Surrogate-model predictions

| Formula | Functional | Remark | Work of separation (WoS) [J m⁻²] |
|---|---|---|---|
| molybdenum mononitride (10−10) with a zirconium(0001) overlayer | ML-predicted r²SCAN+rVV10 | this method has passed no lab check, and failed one on pairs that react | 4.18 |